Surrogate-model predictions

[ML-estimated HSE06] 4H-SiC, Mo on Si's site next to P on Si's site: binding energy (attraction positive) for Mo_Si(-1) + P_Si(+1) → Mo_Si–P_Si(0) = 0.61 eV